Machine-learning estimates, not calculations

We ran ML-estimated HSE06 on C on O's site next to Lu on Hf's site in HfZrO4 in Pc (an ordered alloy) (remark: shallow levels aren't counted) and found that its transition level above valence band (0/-1) is 3.29 eV.
When the Ta_Si-Zr_Si associate in β-silicon nitride is calculated with ML-HSE06 (remark: shallow levels aren't counted), the transition level above valence band (0/-1) is 3.99 eV.
We ran ML-estimated HSE06 on Zn on Al's site next to a vacancy of Al in θ-Al2O3 in C2/m and found that its binding energy (positive if they attract) (between neutral defects) is 0.45 eV.
When Br on C's site next to O on C's site in C in Fd-3m is calculated with estimated HSE06, the binding energy (positive if they attract) (Br_C(+1) + O_C(+1) → Br_C–O_C(+2)) is 4.05 eV.
When the Al_Si-Fe_i associate in quartz (silica) in P3221, trigonal is calculated with surrogate HSE06, the binding energy (positive if they attract) (Al_Si(-1) + Fe_i(+2) → Al_Si–Fe_i(+1)) is 2.94 eV.
When the W_Hf-Li_i associate in baddeleyite-type hafnia is calculated with estimated HSE06 (remark: shallow levels aren't counted), the transition level below conduction band (+2/+1) is 2.42 eV.
When F on C's site next to Se on C's site in 4H-SiC in P63mc is calculated with surrogate HSE06 (remark: shallow levels aren't counted), the transition level above valence band (+3/+2) is 1.83 eV.
We ran ML-estimated HSE06 on the Li_Zn-O_i associate in zinc blende ZnS in F-43m, cubic and found that its binding energy (positive if they attract) (Fermi level at the valence band's top) is 1.11 eV.
When Mo on Zr's site next to N on O's site in monoclinic ZrO2 in P21/c is calculated with estimated HSE06 (remark: shallow levels aren't counted), the transition level above valence band (+6/+4) is 1.07 eV.
When the P_Al-Mn_i associate in wurtzite aluminum nitride is calculated with ML-HSE06 (remark: shallow levels aren't counted), the transition level below conduction band (-1/-2) is 0.59 eV.
We ran surrogate HSE06 on the As_O-Fe_i associate in cubic scandia in Ia-3, cubic and found that its binding energy (positive if they attract) (As_O(+3) + Fe_i(+2) → As_O–Fe_i(+5)) is -0.5 eV.
When the arsenic–vacancy pair moving on the zirconium sublattice in rock salt zirconium nitride is calculated with ML-predicted r2SCAN, the migration barrier is 3.12 eV.